{"formula": "triclinic TcLa6Ge3Br6F10", "sg": "P-1, triclinic", "xc": "ML-r2SCAN+rVV10", "E_f [eV atom⁻¹]": -3.0}
{"formula": "LiOH(001)/hexagonal BN(0001) heterointerface", "xc": "ML-r2SCAN+rVV10 with HSE06 band edges", "valence-band edge of LiOH above that of BN [eV]": 0.2}
{"formula": "KYS2(0001) deposited on KBr(100)", "xc": "ML-r2SCAN+rVV10", "remark": "this method failed a lab check", "ideal work of separation (W_sep) [J m-2]": 0.3}
{"formula": "trigonal Al2CaO6 (10-11) surface", "sg": "P-31m, trigonal", "xc": "ML-DFT-r2SCAN", "surface energy γ [J m-2]": 1.0}
{"formula": "Pd6Ag3Sn", "sg": "P21/m", "case": "Ag and Sn on each other's sites, charge: 0", "xc": "ML-DFT-r2SCAN", "formation energy of a close antisite pair [eV]": -0.1}
{"formula": "C14H10CaIr2O5", "sg": "P2/c", "xc": "ML-r2SCAN+rVV10", "electron band mass [m_e]": 3}
{"formula": "LuTaFe8Si2Ge4", "sg": "P-6m2", "case": "Ta and Ge on each other's sites, charge: 0", "xc": "ML-DFT-r2SCAN", "formation energy of a close antisite pair [eV]": 1.6}
{"formula": "Na2YIn2Ag3Se6", "sg": "C2/m", "case": "(131) surface", "xc": "ML-DFT-r2SCAN", "surface energy γ [J m-2]": 0.3}